Estimates for ideal, clean interfaces

We ran ML-r2SCAN+rVV10 on P4/nmm ZrS(001) on C2/m SrBi2O4(100) (remark: this method failed a lab check: work of separation) and found that its work of separation is 0.38 J/m².
When a film of hexagonal Nb3S4(10-10) on cubic Rb2PtCl6(110) is calculated with ML-r2SCAN+rVV10 (remark: this method failed a lab check: work of separation), the work of separation is 1.23 J/m².
When a film of cubic LuMg(110) on bcc Cs(110) is calculated with ML-r2SCAN+rVV10, the work of separation is 0.52 J/m².
When a film of body-centered tetragonal In(101) on cubic YPd3(111) is calculated with ML-r2SCAN+rVV10, the work of separation is 2.34 J/m².
We ran ML-r2SCAN+rVV10 on a film of cubic TiW(110) [bcc (110)] on cubic ScNiBi(110) (remark: this method failed a lab check: work of separation) and found that its work of separation is 3.5 J/m².
When a film of bcc Mo(111) on CsCl-type NdHg(111) is calculated with ML-r2SCAN+rVV10, the work of separation is 3.22 J/m².
We ran ML-r2SCAN+rVV10 on a film of tetragonal ZnSnAs2(100) on tetragonal AlGaAs2(100) [zincblende (110)] and found that its work of separation is 1.12 J/m².
When Fm-3m ZrB12(100) on Fd-3m ZnAl2S4(100) is calculated with ML-r2SCAN+rVV10 (remark: this method failed a lab check: work of separation), the work of separation is 1.49 J/m².